ML-r2SCAN+U predicts that the (301) surface of V16Mo16O87Te in Cm has a VBM depth below vacuum of 7.38 eV.

ML-r2SCAN+rVV10 predicts that the magnesium gallium oxide (0001) surface in P$\bar{3}$m1, No. 164 has a VBM depth below vacuum of 6.62 eV.

ML-r2SCAN gives the NaSiBO$_{4}$ (103) surface in I$\bar{4}$2m, No. 121 a VBM depth below vacuum of 6.43 eV.

ML-r2SCAN+rVV10 gives the SnIn$_{2}$MgO$_{6}$ (110) surface in Pcca, No. 54 a VBM depth below vacuum of 6.34 eV.

ML-r2SCAN predicts that the zinc metasilicate (10$\bar{1}$) surface in P2$_{1}$, No. 4 has a VBM depth below vacuum of 7.49 eV.

ML-r2SCAN predicts that the In$_{8}$Lu$_{4}$Ba$_{6}$O$_{17}$ (01$\bar{1}$) surface in P1, No. 1 has a VBM depth below vacuum of 3.38 eV.

ML-r2SCAN predicts that the TiB$_{4}$O$_{8}$ (100) surface in I$\bar{4}$, No. 82 has a VBM depth below vacuum of 8.50 eV.

ML-r2SCAN predicts that the carborundum (010) surface in Pbam, No. 55 has a VBM depth below vacuum of 5.63 eV.

ML-r2SCAN gives the barium fluorogermanate (0001) surface in R$\bar{3}$m, No. 166 a VBM depth below vacuum of 8.56 eV.

ML-r2SCAN+U predicts that the (10-1) surface of Ba2Sr6Ti5Re3O24 in C2/m has a VBM depth below vacuum of 3.66 eV.

ML-r2SCAN predicts that the Zn$_{2}$LiNaB$_{2}$O$_{6}$ (001) surface in P$\bar{1}$, No. 2 has a VBM depth below vacuum of 5.49 eV.

ML-r2SCAN gives the (11-2) surface of Lu15Sc2SbO28 in C2/m a VBM depth below vacuum of 5.81 eV.

ML-r2SCAN gives Rb3LiMn3S5(010) surface in Pnnm a VBM depth below vacuum of 2.94 eV.

ML-r2SCAN+rVV10 predicts that the Nb$_{2}$MnCo$_{2}$NiO$_{9}$ (01$\bar{1}$1) surface in P$\bar{3}$, No. 147 has a VBM depth below vacuum of 5.14 eV.

ML-r2SCAN predicts that the TlKSeO$_{4}$ (010) surface in Cmcm, No. 63 has a VBM depth below vacuum of 6.22 eV.

ML-r2SCAN predicts that the Al$_{2}$Cs$_{2}$TeSe$_{3}$ (100) surface in P2$_{1}$, No. 4 has a VBM depth below vacuum of 4.34 eV.